Crystal & Symmetry & System & Functional & Remark & (+/0) level relative to the valence band maximum [eV] \\
\hline
monoclinic Rb$_{2}$TeS$_{4}$ & P2$_{1}$/c & sulfur antisite on the rubidium site & ML-r²SCAN with HSE06 band edges & further charges may be stable & 0.87 \\